| Crystal | Method | Result |
|---|---|---|
| Pm-3m K3OI(100) on Amm2 BaTiO3(100) | ML-r²SCAN+rVV10 with HSE06 band edges | valence band step from BaTiO3 to K3OI 0.60 eV |
| I4/mmm Ba2ZrO4 (001)/I4/mmm KAgO (110) junction | ML-r²SCAN+rVV10 with HSE06 band edges | valence band step from KAgO to Ba2ZrO4 0.12 eV |
| Fm-3m LiI (100)/Cmce LaOS (201) junction | ML-r²SCAN+rVV10 with HSE06 band edges | valence band step from LaOS to LiI -1.21 eV |
| Fm-3m K2O (110)/I-42d CuGaS2 (110) junction | ML-r²SCAN+rVV10 with HSE06 band edges | valence band step from CuGaS2 to K2O -0.34 eV |
| Pnma Sn2S3 (101)/R3m MoS2 (0001) junction | ML-r²SCAN+rVV10 with HSE06 band edges | valence band step from MoS2 to Sn2S3 0.45 eV |
| P42/mnm MgF2 (100)/Fm-3m MnS (100) junction | ML-r²SCAN+rVV10 with HSE06 band edges | valence band step from MnS to MgF2 -6.15 eV |
| I-42m Cu2ZnGeS4(110) on Fm-3m LaN(100) | ML-r²SCAN+rVV10 with HSE06 band edges | valence band step from LaN to Cu2ZnGeS4 -0.62 eV |
| P212121 BaSiO3(001) on P-3m1 SnS2(0001) | ML-r²SCAN+rVV10 with HSE06 band edges | valence band step from SnS2 to BaSiO3 0.54 eV |
| Fm-3m Li2O (111)/P-62m CaP (10-10) junction | ML-r²SCAN+rVV10 with HSE06 band edges | valence band step from CaP to Li2O -3.34 eV |
| P-62m SrAs(10-10) on Cmcm AgCuS(100) | ML-r²SCAN+rVV10 with HSE06 band edges | valence band step from AgCuS to SrAs 0.20 eV |
| P-3m1 MgCl2(0001) on Pbam Bi2Ga4O9(010) | ML-r²SCAN+rVV10 with HSE06 band edges | valence band step from Bi2Ga4O9 to MgCl2 -2.19 eV |
| F-43m CdSe(110) on Pnma CaTiO3(001) | ML-r²SCAN+rVV10 with HSE06 band edges | valence band step from CaTiO3 to CdSe 2.03 eV |